formula & space group & method & elastic constant C$_{12}$ [GPa] \\
\hline
orthorhombic CoBiS$_{3}$ & Pnma & ML-r2SCAN+rVV10 & 36 \\
orthorhombic Dy$_{3}$Er$_{8}$AlS$_{11}$ & Fmm2 & ML-r2SCAN & 44 \\
monoclinic BiAsSe$_{3}$ & P2$_{1}$/m & ML-r2SCAN+rVV10 & 23 \\
tetragonal Gd$_{5}$Pa$_{3}$Al$_{4}$Te$_{6}$Br$_{10}$ & P4/nmm & ML-r2SCAN+rVV10 & 24 \\
monoclinic Na$_{3}$InB$_{4}$O$_{9}$ & P2$_{1}$/m & ML-r2SCAN & 43 \\
orthorhombic Ba$_{2}$SbSe$_{3}$ & Immm & ML-r2SCAN+rVV10 & 19 \\
monoclinic SrFeSn & C2/m & ML-r2SCAN & 27 \\
Ca2Rh2Zn3Sb & Cm & ML-r2SCAN & 44 \\
Ba2Nb7O10 & I4/mmm & ML-r2SCAN & 104 \\
orthorhombic NaTa$_{2}$Ni$_{6}$P$_{4}$ & Ibam & ML-r2SCAN & 129 \\
Se10H22Cl2Br2O4 & P-1 & ML-r2SCAN+rVV10 & 11 \\
tetragonal Ca$_{2}$Mg$_{10}$CrNi$_{2}$Sn$_{4}$ & P4$_{2}$mc & ML-r2SCAN & 29 \\